At the ML-r²SCAN level, the (Sn_La + La_Sn) defect complex in cubic Co2LaSn [#225] (charge: 0) shows an energy cost of swapping two nearby atoms of 1.9 eV.
At the ML-HSE06 with spin–orbit coupling level, the Ge0.875Si0.125–Si0.21875Ge0.6875Sn0.09375 heterointerface, pseudomorphic on Si0.5Ge0.5(110) (remark: this method failed a lab check) shows an Ec(Si0.21875Ge0.6875Sn0.09375) - Ec(Si0.125Ge0.875) of -0.2 eV.
According to ML-r2SCAN+rVV10, a-La23.6Al16.4O60 (remark: a learned potential made the glass) has a formation energy of -3.5 eV/atom.
At the ML-r2SCAN and r2SCAN+rVV10 level, orthorhombic SrSe3 [#41] shows a high-frequency dielectric constant ε∞ of 7.2.